Crystal; Symmetry; System; Method; Remark; Result
BaCoZnGa2; I-4m2; -; ML-r2SCAN; -; unscreened plasma energy of free electrons 2.1 eV
La3PuGaSi3C; Pm-3m; -; ML-r2SCAN; probably metallic, and in good metals electrons carry most of the heat; minimum lattice thermal conductivity 0.67 W/(m K)
BaRu2Ga9; P6/mmm; -; ML-r2SCAN; -; states at the Fermi level 0.33 per eV per atom
PrMn6Ge6; P6/mmm; -; ML-r2SCAN; -; interband ε2 (1.25 eV) 31
Rh4CuZn5; P4/mmm; -; ML-r2SCAN; -; absorption of a small sphere in water (700 to 1350 nm) 6.4 μm²/μm³
Cs2Se2; P-62m; -; ML-r2SCAN+rVV10; -; vibrational free energy (1000 K) -608 meV/atom
C18H18ClFeO; P-1; -; ML-r2SCAN+rVV10 shifted to the HSE06 gap; -; Abbe number 28
Bi2MgSnO6; P21/c; -; ML-r2SCAN shifted to the HSE06 gap + SOC; -; refractive index at 589 nm 2.5
Ca3Ir2Ag4; C2/m; -; ML-r2SCAN; -; interband ε2 (1.5 eV) 20
Sr2BaSi2O7; P-421m; -; ML-r2SCAN; -; largest thickness coupling k2 0.0 %
CoAl2Se4; P31m; Al vacancy (V(Al)), under the most favorable growth conditions for the defect; ML-r2SCAN with HSE06 band edges; further charges may be stable; formation energy with Fermi level at valence band top (charge +1) 1.4 eV
Ag2AlBS4; I-4; -; ML-r2SCAN; -; largest longitudinal e 0.3 C/m²